Estimates, from a fitted model

Columns: ML-estimated bulk modulus [GPa]; ML-estimated formation enthalpy [eV/atom]; ML-estimated coefficient of linear thermal expansion [10⁻⁶/K]; ML-estimated Young's modulus [GPa]; ML-estimated rigidity [GPa]
C<sub>0.186</sub>N<sub>0.744</sub>Nb is 310, -1.09, 7.0, 429, 174
Yb<sub>3</sub>CO is 100, -1.56, 12, 132, 55
Ge0.03Si0.97Mo6S8 is 80, -0.76, 12, 85, 32.9
KBSi<sub>3</sub>O<sub>8</sub> is 66, -2.99, 12, 111, 46.5
HfBr<sub>4</sub> (hafnium tetrabromide) is 12, -1.58, 29, 17.1, 6.7
AlGaS3 is 44, -1.20, 9, 63, 24.5
CaFe<sub>4</sub>Tc<sub>6</sub>Sb<sub>12</sub>P<sub>9</sub> is 130, -0.33, 10, 197, 83
CoSiSnRu is 180, -0.35, 10, 209, 80
CoPSe<sub>3</sub> is 34, -0.31, 13, 51, 20.1
NdMn0.186Al0.744Ge0.98 [I41md] is 80, -0.75, 13, 109, 44.3
PrRe<sub>2</sub>GeC is 170, -0.38, 7.9, 208, 80